{"compound": "Pt5Fe(100) slab", "space_group": "#38", "method": "ML-r2SCAN meta-GGA", "H2O adsorption energy using the regularized-restored SCAN (r²SCAN) functional [eV]": -0.54}
{"compound": "SiGe (Ge fraction 0.59375)/Ge, strained to Ge (110)", "method": "ML-HSE06+SOC", "remark": "this method failed a lab check", "VBM of the first layer relative to the second layer [eV]": -0.26}
{"compound": "SnMgAg2Te4", "space_group": "#82", "method": "ML-r2SCAN meta-GGA", "Tr(κ_L)/3 of the isotopically pure material at 300 K (BTE, r2SCAN functional) [W/m·K]": 1.22}
{"compound": "GaAs0.0625Sb0.9375/Al0.1875Ga0.8125As0.25Sb0.75 on GaSb(001)", "method": "ML-HSE06+SOC", "remark": "this method failed a lab check", "CBM of the second layer relative to the first layer [eV]": -0.02}
{"compound": "monolayer WSe2 in contact with CoSi2(110)", "method": "ML-r²SCAN+rVV10", "unrelaxed work of adhesion [J/m²]": 0.51}
{"compound": "Y3ThRb3S8", "space_group": "#166", "method": "ML-r²SCAN+rVV10", "estimated VBM–CBM gap [eV]": 2.68}
{"compound": "Rh2NiZr3", "space_group": "#216", "method": "ML-r2SCAN meta-GGA", "formation energy from the elements [eV/atom]": -0.61}
{"compound": "KNbO3/K0.5Ag0.5TaO3, strained to Ba0.5Sr0.5TiO3 (001)", "method": "an ML model of a dielectric-dependent hybrid+SOC", "remark": "this method failed a lab check", "CBM of the second layer relative to the first layer [eV]": 0.77}
{"compound": "Hf3Ru3SiAs2", "space_group": "P-62m", "method": "ML-r2SCAN meta-GGA", "rigidity modulus [GPa]": 99}
{"compound": "amorphous Sb9Se46Te45", "method": "ML-r²SCAN+rVV10", "remark": "a learned potential made the glass", "modulus of elasticity [GPa]": 17.6}
{"compound": "TcVMn(111) slab", "space_group": "#63", "method": "ML-r²SCAN+rVV10", "specific surface energy [J/m²]": 3.11}
{"compound": "Rh18IrAl17Mn3", "space_group": "#65", "method": "ML-r2SCAN meta-GGA", "formation energy from the elements [eV/atom]": -1.04}
{"compound": "Al2Zn9Si3Rh4", "space_group": "#227", "method": "ML-r2SCAN meta-GGA", "orientation-averaged linear expansion coefficient α(300 K) [ppm/K]": 13.2}
{"compound": "amorphous SiO2/HfO2 interface modified by an oxide layer of 75 at.% Tb and 25 at.% Sn on a cation basis", "method": "ML-r2SCAN meta-GGA", "remark": "a learned potential made the glass; this method failed a lab check; the HfO2 is largely crystalline", "threshold voltage shift ΔV_th [V]": -0.333}
{"compound": "Sr0.5Pb0.5SnO3/La0.5Y0.5Al0.5Lu0.5O3, strained to SrHfO3 (001)", "method": "an ML model of a dielectric-dependent hybrid+SOC", "remark": "this method failed a lab check", "VBM of the first layer relative to the second layer [eV]": 0.16}
{"compound": "amorphous Sb90Ta10 oxide", "method": "ML-r2SCAN meta-GGA", "remark": "a learned potential made the glass", "formation energy per atom (ΔE_f) [eV/atom]": -1.85}
{"compound": "Mn6MgGe6(11-22) slab", "space_group": "#191", "method": "ML-r2SCAN meta-GGA", "H adsorption energy (r2SCAN) [eV]": -0.55}
{"compound": "MgH30C22O8", "space_group": "#2", "method": "ML-r2SCAN meta-GGA", "bulk modulus B_0 [GPa]": 14.4}
{"compound": "amorphous Al0.81Sc0.15Si0.04O1.52", "method": "ML-r²SCAN with HSE06's shift", "remark": "a learned potential made the glass; this method failed a lab check", "estimated E_g (Tauc) [eV]": 5.99}
{"compound": "AlCuPt2", "space_group": "#123", "method": "ML-r2SCAN meta-GGA", "rigidity modulus [GPa]": 90}
{"compound": "Ga3Se4", "space_group": "#13", "method": "ML-r2SCAN meta-GGA", "bulk modulus B_0 [GPa]": 20.4}
{"compound": "RhNiLaB2C", "space_group": "#119", "method": "ML-r2SCAN meta-GGA", "bulk modulus B_0 [GPa]": 185}
{"compound": "W3Nb on amorphous HfSiO4", "method": "ML-r2SCAN meta-GGA", "remark": "a learned potential made the glass; this method failed a lab check", "eWF [eV]": 4.14}
{"compound": "interface between crystalline PtCr and a-Al2O3, with 4.5 interfacial O atoms per nm²", "method": "ML-r2SCAN meta-GGA", "remark": "a learned potential made the glass", "unrelaxed W_sep [J/m²]": 1.98}